# Output of a DFT surrogate for known or invented materials (not first-principles results)

When Ti$_3$Au$_2$Ag in P4/mmm is calculated with ML-DFT (r2SCAN), the elastic constant (C12) is 71 GPa.
We ran ML-r²SCAN+rVV10 on Pd$_2$MoTe$_5$Ga in Cm and found that its elastic constant (C12) is 33 GPa.
We ran ML-DFT (r2SCAN) on Ir$_2$Zn$_9$ in Pc and found that its elastic constant (C12) is 100 GPa.
When Sm2Yb3Pd9P7 in P-6 is calculated with ML-DFT (r2SCAN), the elastic constant (C12) is 96 GPa.
We ran ML-r²SCAN+U on NiIrF$_6$ in R-3 and found that its elastic constant (C12) is 14 GPa.
We ran ML-DFT (r2SCAN) on CaLa$_6$Sc in P4/mmm and found that its elastic constant (C12) is 12 GPa.
When AlIrF6 in R3 is calculated with ML-DFT (r2SCAN), the elastic constant (C12) is 17 GPa.
We ran ML-r²SCAN+rVV10 on Cs$_2$P$_3$ in Fmmm and found that its elastic constant (C12) is 11 GPa.
When SrHfMgZn$_{10}$ in Pmmm is calculated with ML-DFT (r2SCAN), the elastic constant (C12) is 53 GPa.
We ran ML-DFT (r2SCAN) on MoCoGeAs in P2$_1$/m and found that its elastic constant (C12) is 117 GPa.
When GaSeCl7 in P1 is calculated with ML-r²SCAN+U+rVV10, the elastic constant (C12) is 6 GPa.
When C$_3$H$_6$AgNO$_5$ in P2$_1$/c is calculated with ML-r²SCAN+rVV10, the elastic constant (C12) is 20 GPa.
When Ti$_8$Co$_3$Ni$_4$Ir in P-3m1 is calculated with ML-DFT (r2SCAN), the elastic constant (C12) is 127 GPa.
We ran ML-DFT (r2SCAN) on Sr$_5$Ag$_2$Ga$_2$ in Cmce and found that its elastic constant (C12) is 20 GPa.
We ran ML-DFT (r2SCAN) on La$_3$Mg$_3$PdGe$_2$ in P-62m and found that its elastic constant (C12) is 36 GPa.
We ran ML-DFT (r2SCAN) on SrCu$_2$ in P6/mmm and found that its elastic constant (C12) is 49 GPa.